Machine-learning estimates for materials that may not exist (not calculations)

Calculations on Cs11Sb3O13 [P-1] with ML-r2SCANh yield a clamped-ion dielectric permittivity ε(∞) of 2.86. With ML-r²SCAN, we obtain for RbKAgH₃ [P2₁/m, monoclinic] a clamped-ion dielectric permittivity ε(∞) of 3.05. With ML-HSE, we obtain for ordered Cs₀.₅K₀.₅Si [C2/c, monoclinic] a clamped-ion dielectric permittivity ε(∞) of 5.29. With ML-r²SCAN, we obtain for AgBGeSe4 [I-4] an electronic part of the relative permittivity at the r²SCAN level of 7.92. With ML-r2SCANh, we obtain for ZrP₁₂PbO₃₃ [Pccn, orthorhombic] a clamped-ion dielectric permittivity ε(∞) of 2.54. Calculations on CeHf7O16 [Fmmm] with ML-r²SCAN yield an electronic part of the relative permittivity at the r²SCAN level of 4.93. With ML-r²SCAN, we obtain for CdCaYBiO₆ [P1̄, triclinic] a clamped-ion dielectric permittivity ε(∞) of 4.60. Calculations on SrI2-type CaCl₂ with ML-r²SCAN yield an electronic part of the relative permittivity at the r²SCAN level of 2.93.